Rough figures, taken from calculations and perturbed at random

approximate HSE06 predicts that a Hf_Zr substitution next to N substituting for O in monoclinic ZrO2 has a fixed-charge binding energy (q = -1) of -0.03 eV.
approximate HSE06 predicts that substitutional Ca on the Ga sublattice next to Fe in place of one Ga atom in β-Ga2O3 (space group C2/m) has a defect-pair binding energy for Ca_Ga(0) + Fe_Ga(+1) → Ca_Ga–Fe_Ga(+1) of 0.27 eV.
approximate HSE06 predicts that a complex of the N interstitial and substitutional Cl on the C site at nearest-neighbour separation in 4H-SiC (remark: N_i can rearrange into a lower defect) has a binding energy of the pair in charge state -1 of 2.2 eV.
approximate HSE06 gives Ge substituting for Si next to one Ge atom in place of a host Si atom in diamond cubic Si a charge-conserving binding energy for Ge_Si(0) + Ge_Si(0) → Ge_Si–Ge_Si(0) of -0.05 eV.
approximate HSE06 gives interstitial F as a nearest neighbour of Y occupying one Hf site in monoclinic HfO2 (remark: the host may rearrange around Y_Hf–F_i(-1); Y_Hf–F_i can rearrange into a lower defect; the host may rearrange around F_i(0); F_i can rearrange into a lower defect) a binding energy (positive if they attract) (Y_Hf(-1) + F_i(0) → Y_Hf–F_i(-1)) of 0.39 eV.
approximate HSE06 gives C at a Si site paired with a S_O substitution in quartz (SiO2) (space group P3221) (remark: C_Si–S_O(-2) can rearrange into a lower defect; some electrons of C_Si–S_O(-2) may be the host's own; C_Si–S_O can rearrange into a lower defect; the host may rearrange around C_Si–S_O(-2); some electrons of C_Si(-2) may be the host's own; the host may rearrange around C_Si(-2)) an association energy for C_Si(-2) + S_O(0) → C_Si–S_O(-2) of 1.59 eV.
approximate HSE06 predicts that a complex of a Cd atom occupying a Ga site and Ge on the Ga site in wurtzite GaN (space group P63mc) has an energy lowering upon pairing, Cd_Ga(0) + Ge_Ga(+1) → Cd_Ga–Ge_Ga(+1) of 0.06 eV.
approximate HSE06 gives Ge on the Al sublattice paired with substitutional Ti on the Al site at nearest-neighbour distance in alpha-Al2O3 (space group R-3c) a binding energy (positive if they attract) (between neutral defects) of 0.35 eV.